Machine-learned estimates follow: all values approximate what the named method would give, and none is a calculation or measurement. Some random noise has been added.

With ML-predicted r2SCAN, the solute segregation energy (energy with the dopant at its preferred interface site less that with it in the semiconductor) for the vanadium interstitial at the boundary between Ge(001) and a film of Pb (remark: an idealized interface) is -1.62 eV.
For the Nb_i defect at the interface of Ge(001) with an overlayer of Mo (remark: an idealized interface), the interface segregation energy (lowest-energy interface site minus semiconductor bulk site) at the ML-predicted r2SCAN level of theory is -2.5 eV.
For Te on the Si sublattice at the interface between RhSi and SiGe(001) (remark: an idealized interface), the ML-predicted r2SCAN best-site segregation energy (interface minus semiconductor interior) is -2.32 eV.
With ML-predicted r2SCAN, the interface segregation energy for the Pb/SiGe(110) interface with an interstitial Pd atom (remark: an idealized interface) is about -1.7 eV.
Next is ErSi on Ge(001) with Se occupying one Ge site at the interface (remark: an idealized interface), where ML-predicted r2SCAN puts the solute segregation energy (energy with the dopant at its preferred interface site less that with it in the semiconductor) at -2.6 eV.
The segregation energy (final minus initial energy as the dopant leaves the semiconductor interior for the best interface site) obtained with ML-predicted r2SCAN for a single Au interstitial at the buried interface of Rh2Ge (Co2Si type)-covered SiGe(001) (remark: an idealized interface) is -1.9 eV.
ML-predicted r2SCAN dopant segregation energy (best interface site relative to the semiconductor interior, negative if the interface is preferred) for the Mn_i defect at an interface site in the Pb/Si(110) stack (remark: an idealized interface): -1.2 eV.
With exchange and correlation described by ML-predicted r2SCAN, the segregation energy (negative when the best interface site is more stable than a site inside the semiconductor) for substitutional As on the Si site at the junction of YGa6 and Si(001) (remark: an idealized interface) is -1.1 eV.
Q: What is the ML-predicted r2SCAN interfacial segregation energy (energy at the preferred interface site, taking the semiconductor interior as zero) for the Be_Si substitutional defect at the interface between Sr (fcc) and Si(001) (remark: an idealized interface)? A: -1.0 eV.
In ML-predicted r2SCAN, the interface segregation energy associated with an extra O atom between lattice sites at the interface of TiCu2Al on Si(111) (remark: an idealized interface) is -0.34 eV.
Within the ML-predicted r2SCAN approximation, the interface segregation energy for the Te-on-Si substitution at the buried interface of Pt2Si-covered SiGe(110) (remark: an idealized interface) takes the value -1.8 eV.
Applied to In (body-centred tetragonal) on Si(110) with an interstitial W atom at the interface (remark: an idealized interface), ML-predicted r2SCAN gives the segregation energy (best interface site versus semiconductor bulk, negative values favour pile-up) as about -1.34 eV.
For the O interstitial at the interface that Si(111) forms with NbPt2 (remark: an idealized interface), the ML-predicted r2SCAN segregation energy (energy change on moving the dopant from inside the semiconductor to its most stable interface site) is -0.45 eV.
This section concerns interstitial Ru at the interface of amorphous Hf2La2O7 on Si(001) (remark: an idealized interface; a learned potential made the glass), whose dopant segregation energy in ML-predicted r2SCAN is about -0.1 eV.
Within ML-predicted r2SCAN, the bulk-to-interface segregation energy for Na on Ge(111) with interstitial H at the interface (remark: an idealized interface) comes to -1.2 eV.
